Learned estimates of DFT results for known or invented materials (not first-principles results).

ML-r²SCAN with HSE06 band edges gives Ag at an interstitial site (Agᵢ) in CeO₂ in Fm3̄m (under the most favorable growth conditions for the defect) (remark: further charges may be stable) a defect formation enthalpy with the Fermi energy at midgap of 3.60 eV. ML-r²SCAN+rVV10 gives NbSi₃Au in C2/m a bulk modulus of 153 GPa. ML-HSE06 predicts that the (110) surface of KNaGeS3 in Pna21 (from the bulk band edges) has an ionization potential (IP) of 5.68 eV. ML-HSE06 gives a (1 0 1)-oriented surface of Lu₂Hf₂O₇ in P4₃2₁2 (from the bulk band edges) an ionization potential (IP) of 7.60 eV. ML-HSE06 with spin–orbit coupling gives a Hg₀.₃₇₅Zn₀.₆₂₅S₀.₆₂₅Se₀.₃₇₅/In₀.₃₁₂₅Al₀.₆₈₇₅As₀.₉₃₇₅P₀.₀₆₂₅ heterostructure, pseudomorphic on InP(001) (remark: this method failed a lab check) a conduction band discontinuity ΔE_c (positive if higher in In₀.₃₁₂₅Al₀.₆₈₇₅As₀.₉₃₇₅P₀.₀₆₂₅) of 0.90 eV. ML-r²SCAN gives a (1 0 0)-oriented surface of Sr₂SiO₄ in Pna2₁ (from the bulk band edges) an ionization potential (IP) of 5.42 eV. ML-r²SCAN gives Mg2La on 6H-SiC(000-1) an interfacial energy of 1.13 J m⁻². ML-r²SCAN+rVV10 with HSE06 band edges predicts that rhombohedral barium hexafluorotitanate (101̄0) on an orthorhombic Ba₂ZnSb₂ (110) substrate has a valence band discontinuity ΔE_v (positive if higher in BaTiF₆) of -6.26 eV. ML-r²SCAN+rVV10 gives bilayer ZnTl4H2O4(H2O)2 (remark: this method failed a lab check) a work of separation of 0.447 J m⁻². ML-r²SCAN+rVV10 with HSE06 band edges gives L21 Co₂FeAl (100) on a β-Lu₂Si₂O₇ (110) substrate (remark: this method failed a lab check) an n-type SBH of 1.95 eV. ML-HSE06 on a learned potential's paths gives Sr diffusion via vacancies in Sr₃V₆O₆N₈ in P3̄ (ion charge: 2, path: the easiest) a diffusion energy barrier of 1.81 eV. ML-r²SCAN gives Na₂VTaN₄ in I4̄ an effective mass of holes of 1.65 m_0. ML-r²SCAN+rVV10 predicts that KAs₂VSe₄ in P4̄2m has a predicted E_gap of 0.64 eV. ML-r²SCAN+rVV10 gives Zr₃Ca₃O in Fd3̄m a shear modulus of elasticity of 33.7 GPa. ML-r²SCAN gives a (1 3 1)-oriented surface of Ba₂PtAs₂ in C2/m a work function Φ of 3.17 eV. ML-r²SCAN gives crystalline Hf3TiN4 on amorphous HfO2 with 7 O/nm² between them (remark: a learned potential made the glass) an unrelaxed work of adhesion of 5.22 J m⁻².